{"formula": "SrBi₆O₂₀P₄", "sg": "P1̄", "case": "O self-interstitial, in the growth that favours it most", "xc": "ML-r2SCAN with HSE06 band edges", "remark": "further charges may be stable", "formation energy with Fermi level in mid gap [eV]": 1.93}
{"formula": "amorphous In₀.₆₄Sn₀.₂₈Si₀.₀₈O₁.₆₈", "xc": "ML-r2SCAN", "remark": "a learned potential made the glass", "static dielectric constant": 14.9}